According to ML-r²SCAN+rVV10, triclinic C₁₈H₁₄Cl₄P₂O₆ [P1̄, triclinic] has a distance to the next valence band of 0.022 eV.
At the ML-r²SCAN level, trigonal CoMnPbO₆ [P3̄1c, trigonal] shows a distance to the next conduction band of its spin of 0.10 eV.
At the ML-r²SCAN level, Ba4Sr10Ca2GaAg [C2/m] shows a resistivity times mean free path of 71 ×10⁻¹⁶ Ω m².
According to ML-r²SCAN, orthorhombic RuZn₃S₅ [Pmma, orthorhombic] has a lead of parallel spins over the best other order of -14 meV per magnetic atom.
According to ML-r²SCAN shifted to the HSE06 gap, orthorhombic Sr₃B₂N₄ [Immm, orthorhombic] has a birefringence at 589 nm of 0.29.
At the ML-r²SCAN level, monoclinic Pr₃B₂ [C2/m, monoclinic] (remark: 4f moments left out) shows a net moment of 0.001 μB/atom.
At the ML-r²SCAN level, tetragonal CoZrY₆ [I4/mmm, tetragonal] shows a reflectance (450 nm) of 49.2 %.
According to ML-r²SCAN shifted to the HSE06 gap, rhombohedral Hf₇Cu₄S₁₆ [R3m, rhombohedral] has a birefringence at long wavelengths of 0.029.
According to ML-r²SCAN, tetragonal Rh₆Cu₁₃Gd₃Ba₄ [I4/mmm, tetragonal] has a sunlight absorbed by an opaque piece of 44.4 %.
At the ML-r²SCAN+U level, rhombohedral MnMgSr₃O₆ [R3̄c, rhombohedral] shows a hydrostatic bulk modulus of 122 GPa.
At the ML-r²SCAN level, Tb2Co2Ru [C2/c] (remark: 4f moments left out) shows a spin polarisation of current of 16 %.
At the ML-r²SCAN level, monoclinic NdPO₄ [P2₁/c, monoclinic] shows a strongest infrared line of 1062 cm-1.
At the ML-r²SCAN with HSE06 band edges level, the LaIr₅/Si (111) contact (remark: this method failed a lab check) shows a hole barrier of 0.53 eV.
According to ML-r²SCAN, orthorhombic Bi₇NiSc₈ [Pbcn, orthorhombic] has a spin polarisation at Fermi level of 5 %.
At the ML-r²SCAN level, hexagonal CdSrSbH [P6₃mc, hexagonal] (300 K) shows a median free path (heat carriers) of 22.8 nm.
According to ML-r²SCAN+rVV10, orthorhombic Sn₂TeO [Pmn2₁, orthorhombic] (300 K) has a lattice thermal diffusivity of 1.01 mm²/s.